Estimates for ideal, clean interfaces

With ML-r²SCAN+rVV10, we obtain for a fcc Au(100)/chalcopyrite CuInTe2(103) stack (remark: this method failed a lab check: work of separation) a work of interfacial separation of 1.35 J m-2.
With ML-r²SCAN+rVV10, we obtain for a cubic ScPt(111)/orthorhombic Ag2BaSnSe4(010) stack (remark: this method failed a lab check: work of separation) a work of interfacial separation of 1.89 J m-2.
With ML-r²SCAN+rVV10, we obtain for a tetragonal HfH2(101)/cubic LaRu2(100) stack a work of interfacial separation of 2.77 J m-2.
Calculations on Fd-3m NdPt2(110) on R-3m RbSmO2(10-14) with ML-r²SCAN+rVV10 (remark: this method failed a lab check: work of separation) yield a work of interfacial separation of 1.25 J m-2.